# Predictions of a model fitted to DFT

ML-HSE06 + SOC run on interface of CdSe with Hg0.6875Cd0.3125S0.6875Te0.3125 on GaSb(001) (remark: this method failed a lab check) finished: E_c(second layer) - E_c(first layer) = -0.6 eV
ML-HSE06 + SOC run on interface of Zn0.4375Mg0.5625S0.25Se0.75 with Sn0.0625Ge0.9375 on GaAs(001) (remark: this method failed a lab check) finished: E_c(second layer) - E_c(first layer) = -0.3 eV
ML-HSE06 + SOC run on interface of Al0.4375Ga0.5625As0.625P0.375 with In0.5Al0.4375Ga0.0625P on InAs(001) (remark: this method failed a lab check) finished: E_c(second layer) - E_c(first layer) = 0.1 eV
ML-HSE06 + SOC run on interface of Ga0.125In0.875As with Al0.6875Ga0.3125As0.4375Sb0.5625 on Al0.5625Ga0.4375Sb(001) (remark: this method failed a lab check) finished: E_c(second layer) - E_c(first layer) = 1.1 eV
ML-HSE06 + SOC run on interface of GaSb0.5As0.5 with GaSb on InAs(001) (remark: this method failed a lab check) finished: E_c(second layer) - E_c(first layer) = 0.4 eV
ML-HSE06 + SOC run on interface of Ge0.53125Si0.46875 with MgSe0.625S0.375 on InP(110) (remark: this method failed a lab check) finished: E_c(second layer) - E_c(first layer) = 0.7 eV
ML-HSE06 + SOC run on interface of Cd0.4375Zn0.5625Se with Ga0.0625Al0.9375As on InAs(110) (remark: this method failed a lab check) finished: E_c(second layer) - E_c(first layer) = 0.5 eV
ML-HSE06 + SOC run on interface of AlSb0.75As0.25 with Cd0.3125Hg0.6875Se on GaSb(110) (remark: this method failed a lab check) finished: E_c(second layer) - E_c(first layer) = -1.6 eV
ML-HSE06 + SOC run on interface of ZnSe with Hg0.25Zn0.75S0.125Se0.875 on Ge(110) (remark: this method failed a lab check) finished: E_c(second layer) - E_c(first layer) = -0.6 eV
ML-HSE06 + SOC run on Hg0.5Zn0.125Mg0.375S0.375Se0.5Te0.125/Al0.375Ga0.625As0.0625Sb0.9375 on GaSb(110) (remark: this method failed a lab check) finished: E_c(second layer) - E_c(first layer) = 1.1 eV
ML-HSE06 + SOC run on interface of In0.875Al0.125P0.25Sb0.75 with GaSb on CdTe(001) (remark: this method failed a lab check) finished: E_c(second layer) - E_c(first layer) = 0.1 eV
ML-HSE06 + SOC run on interface of Ga0.375Al0.625N with In0.1875Al0.125Ga0.6875N on Al0.4375Ga0.5625N(10−10) (remark: this method failed a lab check) finished: E_c(second layer) - E_c(first layer) = -1.0 eV
ML-HSE06 + SOC run on interface of GaN with In0.1875Al0.5Ga0.3125N on CdO(0001) (remark: this method failed a lab check) finished: E_c(second layer) - E_c(first layer) = 0.2 eV
ML-HSE06 + SOC run on interface of Al0.25Ga0.75As0.625P0.375 with Hg0.1875Mg0.8125S0.6875Se0.3125 on GaAs(001) (remark: this method failed a lab check) finished: E_c(second layer) - E_c(first layer) = -0.5 eV
ML-HSE06 + SOC run on In0.5Al0.375Ga0.125As/In0.875Al0.125As on Al0.625Ga0.375Sb(001) (remark: this method failed a lab check) finished: E_c(second layer) - E_c(first layer) = -0.3 eV
ML-HSE06 + SOC run on interface of AlSb0.6875As0.3125 with In0.875Ga0.125As0.5625P0.4375 on InP(001) (remark: this method failed a lab check) finished: E_c(second layer) - E_c(first layer) = -0.8 eV
ML-HSE06 + SOC run on interface of Sn0.09375Si0.90625 with Al0.6875In0.3125P on Ge(110) (remark: this method failed a lab check) finished: E_c(second layer) - E_c(first layer) = 0.3 eV
ML-HSE06 + SOC run on interface of Ga0.1875In0.8125As with In0.6875Al0.3125As0.75Sb0.25 on GaAs(001) (remark: this method failed a lab check) finished: E_c(second layer) - E_c(first layer) = 0.4 eV
ML-HSE06 + SOC run on interface of CdO with Zn0.625Mg0.375O on ZnO(0001) (remark: this method failed a lab check) finished: E_c(second layer) - E_c(first layer) = 1.7 eV
ML-HSE06 + SOC run on interface of GaSb0.8125As0.1875 with Ga0.8125In0.1875Sb on AlSb(110) (remark: this method failed a lab check) finished: E_c(second layer) - E_c(first layer) = 0.3 eV
ML-HSE06 + SOC run on interface of In0.625Al0.0625Ga0.3125P with Hg0.25Zn0.75S0.875Te0.125 on GaAs(001) (remark: this method failed a lab check) finished: E_c(second layer) - E_c(first layer) = -0.4 eV
ML-HSE06 + SOC run on interface of In0.375Ga0.625As0.875Sb0.125 with AlAs0.3125P0.1875Sb0.5 on InP(001) (remark: this method failed a lab check) finished: E_c(second layer) - E_c(first layer) = 0.7 eV
ML-HSE06 + SOC run on interface of Al0.125Ga0.875As0.5625Sb0.4375 with Ga0.5625In0.4375As on GaAs(001) (remark: this method failed a lab check) finished: E_c(second layer) - E_c(first layer) = -0.6 eV
ML-HSE06 + SOC run on interface of Ga0.75In0.25As with Ga0.625Al0.375As on GaAs(001) (remark: this method failed a lab check) finished: E_c(second layer) - E_c(first layer) = 0.6 eV